Surrogate-model predictions

estimated HSE06 run on sapphire (Al2O3), substitutional Te on the O site immediately neighbouring one Y atom in place of a host Al atom finished: complex binding energy, Te_O(+3) + Y_Al(0) → Te_O–Y_Al(+3) = 1.01 eV
ML-estimated HSE06 run on monoclinic HfO2, nearest-neighbor pair of a N_i interstitial and an extra, interstitial copper atom finished: binding energy (attraction positive) for Cu_i(+2) + N_i(+3) → Cu_i–N_i(+5) = -0.95 eV
ML-estimated HSE06 run on 3C-SiC, Ga on Si's site next to a vacancy of C (remark: shallow levels aren't counted) finished: +1/0 thermodynamic level (from VBM) = 2.14 eV
ML-estimated HSE06 run on diamond cubic Si (Fd-3m), Cd atom occupying a Si site beside Al at a Si site (remark: shallow levels aren't counted) finished: ε(0/-1) referenced to the valence band edge = 0.41 eV
estimated HSE06 run on HfZrO4 (Pc), interstitial Fe next to Si substituting for Zr, an ordered alloy finished: binding energy, neutral complex from neutral partners = 0.91 eV
surrogate HSE06 run on hexagonal GaN, nearest-neighbor pair of a H atom at an interstitial site and P at a Ga site (remark: shallow levels aren't counted) finished: transition level above valence band (+3/+1) = 1.57 eV